## Y3HfO(OH)11 in P1, H migration by the interstitial mechanism, charge: 2, path: the easiest
ML-r2SCAN+rVV10 on a learned potential's paths results
migration barrier: 0.48 eV

## Sr3Al2Ge4 in No. 12, germanium vacancy hopping, path: the easiest
ML-r2SCAN on a learned potential's paths results
migration barrier: 1.09 eV

## Am2AsPO8 in No. 12, americium interstitial migration, ion charge: 2, path: the easiest
ML-HSE06 on a learned potential's paths results
migration barrier: 1.81 eV

## LiMnP in No. 62, manganese vacancy hopping, path: the easiest
ML-r2SCAN on a learned potential's paths results
migration barrier: 1.15 eV